Neither calculated nor measured, every value below is a machine-learned model's estimate of what the named method would find. Some random noise has been added.

ML-estimated DFT-HSE06 | an As atom occupying an O lattice site paired with a S atom occupying an O lattice site in C-type Y2O3 | binding energy (positive if they attract) (between neutral defects) | about 0.7 eV
In this work, the work of separation after relaxation for Nb(110) bonded to TiAl-terminated Ti₃AlC(111) with F at 12.8 atoms per nm² in between (remark: not checked against measurements) at the ML-estimated DFT-r2SCAN level is 0.60 J m⁻².
The binding energy (neutral pair relative to its separate neutral parts, positive if bound) that ML-estimated DFT-HSE06 assigns to one Sn atom in place of a host W atom in the first coordination shell of an adsorbed Sc atom in 1L WSe₂ is 2.8 eV.
The binding energy (positive if they attract) (between neutral defects) obtained with ML-estimated DFT-HSE06 for a pair made of a vanadium-for-Sc substitution and a Si-for-O substitution in cubic scandia is 4.6 eV.
For a system consisting of a pair made of H in an interstitial position and S on the As site (H_i–S_As) in cubic BAs, the ML-estimated DFT-HSE06 complex binding energy (energy released on pairing) for neutral defects is about 1.49 eV.
Modelling the Pt(111)/VN(001) junction incorporating 11.9 atoms/nm² of N (remark: not checked against measurements) with ML-estimated DFT-r2SCAN, one finds that the relaxed separation energy per unit area is about 0.3 J m⁻².
The work of separation that ML-estimated DFT-r2SCAN assigns to the AgMg(110)/LaScO₃(100) boundary decorated with 0.33 ML of N (remark: not checked against measurements) is about 1.2 J m⁻².
We report the ML-estimated DFT-HSE06 binding energy (positive if they attract) (between neutral defects) for a defect pair of titanium at an interstitial site and platinum at an interstitial site (Ti_{i}–Pt_{i}) in gallium monophosphide (GaP) as 1.2 eV.
ML-estimated DFT-r2SCAN minimum segregation energy (interface minus semiconductor interior, at the most favourable site) for As on the Si sublattice placed at the TaV₂-on-Si(110) interface (remark: an idealized interface): -0.6 eV.
